Estimates, from a fitted model

For each compound: ML-estimated band gap [electronvolts]; ML-estimated bulk modulus [GPa]; ML-estimated volume per atom [Å³]
Pt₄Br₃N₂: 1.2 46 20.2
CsEr₂AsS₇: 2.5 31 25.6
La₄Fe(AsSe₅)₂: 0.9 55 25.1
cobalt nickel titanium oxide Co₀.₇Ni₀.₃TiO₃: 2.2 180 10.34
YSb₀.₁₅Nb₀.₈₅Se₅: 1.0 45 24.7
In₀.₃₄B₀.₆₆N: 3.4 200 9.62
cubic titanium praseodymium oxide Ti₂Pr₂O₇ (No. 227): 3.4 180 12.42
AgSeI₃: 1.3 16 34.2
EuMn₂P₁.₉₂Si₀.₀₈: 0.61 67 19.05
cesium titanium silver selenide Cs₃TiAgSe₄: 2.1 17 35.4
Si₀.₆Ge₀.₄BiTe₃: 0.23 33 31.7
Ba0.29Sr1.71ZnWO6: 3.6 140 12.74
zinc manganese gallium selenide Zn₀.₆Mn₀.₄Ga₂Se₄: 2.4 47 24.3
calcium zinc selenide Ca₀.₉Zn₀.₁Se: 3.6 52 25.6
KSc(IO₃)₄: 4.4 30 15.81
KTaGeTe₅: 0.64 19 32.8